Rough figures, taken from calculations and perturbed at random.

Note on the (F_O + N_O) complex in ordered Hf0.5Zr0.5O2 (Pc, no. 7, long-range-ordered alloy): minimum computed energy of the pair at 4.6 Å relative to the pair at its shortest separation (total charge 0) with approximate r2SCAN is 0.21 eV.
The approximate r2SCAN number for the (+3/+2) defect level above the top of the valence band of the (C_O + N_O) complex in alpha-alumina (R-3c, no. 167) (remark: the host may rearrange around C_O–N_O(+3)) is 1.5 eV.
The entry for tellurium substituted for germanium or silicon at the interface of Si0.5Ge0.5 grown on Si(110) (0.6 x 10^14 cm^-2) (remark: the alloy is an ordered stand-in) records the approximate r2SCAN dopant segregation energy (interface minus Si bulk) as about -0.03 eV.
At the approximate r2SCAN level, the maximum E_saddle among steps that move the dopant for Co migration by the vacancy mechanism in TiN (Fm-3m, rock-salt, on Ti's site, paired with a vacancy of Ti) (remark: The lowest form has the vacancy as far from the guest as the definition allows, so they may repel, and be kept together only by the definition) is 1.6 eV.
The entry for the Mg(10-10)/ML InSe junction records the approximate r²SCAN+rVV10 work per unit area to rigidly separate the interface as about 0.98 J m⁻².
For boron incorporated in the film on the germanium site surrounded by 5 titanium and 3 germanium atoms (site 5) in sample 3 of germanium contacted with amorphous Ti0.50Ge0.50, approximate HSE06 (VASP, unrelaxed, k points: 2) gives the energy of segregation from the bulk as -0.51 eV.
For the (Mg_Hf + W_Hf) complex in ordered Hf0.5Zr0.5O2 (Pc, no. 7, long-range-ordered alloy), the approximate r2SCAN (0/−1) defect level above the top of the valence band is 2.95 eV.
With exchange and correlation described by approximate HSE06, the dopant segregation energy (interface minus Ge bulk) for the Ge/Si0.25Ge0.75(001) heterojunction with an interfacial Ge or Si atom replaced by C (1.59 x 10^14 cm^-2) (remark: the alloy is an ordered stand-in) is about -0.18 eV.
Applied to MnIr(112) deposited on GdGaO3(100) (remark: this method failed a lab check: a barrier's change between two metals on one substrate; 4f levels left out), approximate r²SCAN+rVV10 with HSE06 band edges gives the barrier height Φ_Bp as 3.06 eV.
Note that the approximate HSE06 metastable (0/−1) defect level below the bottom of the conduction band for the (Sn_Hf + Sr_Hf) complex in monoclinic hafnium oxide (P2_1/c, no. 14) (remark: the host may rearrange around Sn_Hf–Sr_Hf(0)) is 4.22 eV.
Approximate r2SCAN puts the pairing energy for (Si_Hf-Zr_Hf)^{-2} from Si_Hf^{-2} + Zr_Hf^{0} (positive means attraction) for the (Si_Hf + Zr_Hf) complex in m-hafnium oxide (remark: some electrons of Si_Hf–Zr_Hf(-2) may be the host's own; some electrons of Si_Hf(-2) may be the host's own) at -0.27 eV.
The solute partitioning energy from silicon into Si0.5Ge0.5 obtained with approximate r2SCAN for magnesium substituted for germanium or silicon at the interface of Si0.5Ge0.5 grown on Si(111) (1.95 x 10^14 cm^-2) (remark: the alloy is an ordered stand-in) is about -0.5 eV.
